A fitted model's guesses for possibly hypothetical materials

crystal	symmetry	case	theory	remark	result
tetragonal MoO2(100) contact on antiperovskite K3AuO(100)	-	-	ML-r²SCAN+rVV10 with HSE06 band edges	this method failed a lab check	n-type SBH 0.82 eV
CaSn2(OH)6	R-3	at 300 K	ML-r²SCAN	-	kL (no isotope scattering) 2.16 W/(m·K)
EuAl3(GaO3)4	C2	300 K	ML-r²SCAN	-	kL (no isotope scattering) 7.1 W/(m·K)
SrSn3Te4	Pm	-	ML-r²SCAN+rVV10	-	predicted band-gap energy 0.50 eV
Sr2PrSbO6(100) surface	P21/c	from the bulk band edges	ML-HSE06	4f levels left out	VBM depth below vacuum 6.50 eV
BaInAlSe4(112) surface	P4/nbm	-	ML-r²SCAN+rVV10	-	VBM depth below vacuum 5.83 eV
RbTl2AlF6	R-3m	-	ML-HSE06	-	predicted band-gap energy 5.84 eV
Co2PtTe6	P-31m	-	ML-r²SCAN+rVV10	-	E_f -0.25 eV atom⁻¹